compound; symmetry; system; functional; remark; result
melt-quenched amorphous Ge–Sb–S (6 at.% Ge, 35 at.% Sb and 59 at.% S); -; -; ML-r²SCAN with HSE06's shift; "a learned potential made the glass; this method failed a lab check"; estimated Tauc bandgap E_g 1.8 eV
silver ferrite; I4_1/amd; -; ML-r²SCAN+U and HSE06; -; ion-clamped dielectric constant 6.4
Hf6Zr2Nb2Po3C7; Pmmm; -; ML-r2SCAN; -; estimated electronic band gap 0.0 eV
Li3Mg2SbO6; C2/m; Li vacancy; ML-r²SCAN with HSE06 band edges; further charges may be stable; (1-/0) CTL above the VBM 1.4 eV
a-HfO2 with a largely disordered Pt3Sr overlayer, interfacial oxygen 2 nm⁻²; -; -; ML-r2SCAN; "a learned potential made the glass; this method failed a lab check"; effective metal work function 4.6 eV
junction between NaTaO3 and La0.5Bi0.5Al0.25Sc0.75O3 on PbHfO3(001); -; -; an ML model of a dielectric-dependent hybrid + SOC; this method failed a lab check; valence band offset ΔE_v (positive if lower in La0.5Bi0.5Al0.25Sc0.75O3) -0.4 eV
amorphous Si73Y15Al7Ti5 oxynitride with 5% N; -; -; ML-r2SCAN; a learned potential made the glass; estimated E_g including tail states 3.2 eV
CsV3[BP2O8(OH)2]2·2H2O; C2/m; -; ML-HSE06; -; estimated electronic band gap 3.3 eV
P6/mmm TaB2(0001) on Fd-3m MgRh2O4(100); -; -; ML-r²SCAN+rVV10; this method failed a lab check; work of separation 5.8 J/m2
ZrIr2 on ZnSe(110); -; -; ML-r²SCAN with HSE06 band edges; this method failed a lab check; n-SBH 0.7 eV
Y3InSe2; Immm; (001) surface plane; ML-r²SCAN+rVV10; -; electron work function 3.3 eV
junction between Ba0.5Pb0.5Zr0.5Hf0.5O3 and YAl0.5Lu0.5O3 on BaZrO3(001); -; -; an ML model of a dielectric-dependent hybrid + SOC; this method failed a lab check; conduction band offset ΔE_c (positive if lower in Ba0.5Pb0.5Zr0.5Hf0.5O3) 1.7 eV